Q: What does ML-r²SCAN give for NbMnRhZn [F-43m]?
A: The fraction of daylight transmitted by a 10-nm-thick film is 19.2 %.

Q: What does ML-r²SCAN give for HfCoNiBIr3 [Immm]?
A: The fraction of daylight transmitted by a 10-nm-thick film is 18.5 %.